Neural-network predictions for real and hypothetical materials.

When monolayer MoSSe (Se side down) on Ni(111) is calculated with ML-r2SCAN+rVV10, the unrelaxed work of separation is 1.20 J/m². When ML arsenene contacted by nickel disilicide (110) is calculated with ML-r2SCAN+rVV10, the unrelaxed work of separation is 0.63 J/m². We ran ML-r2SCAN+rVV10 on ML gallium telluride contacted by Cu3Au(111) and found that its unrelaxed work of separation is 0.73 J/m². When ML molybdenum ditelluride contacted by rhodium(111) is calculated with ML-r2SCAN+rVV10, the unrelaxed work of separation is 1.68 J/m². We ran ML-r2SCAN+rVV10 on ML indium monoselenide contacted by niobium nitride (100) and found that its unrelaxed work of separation is 1.52 J/m². When ML indium monoselenide contacted by rhodium(100) is calculated with ML-r2SCAN+rVV10, the unrelaxed work of separation is 1.89 J/m². We ran ML-r2SCAN+rVV10 on ML zirconium diselenide contacted by osmium(0001) and found that its unrelaxed work of separation is 1.47 J/m². When ML tin selenide contacted by palladium(100) is calculated with ML-r2SCAN+rVV10, the unrelaxed work of separation is 2.52 J/m².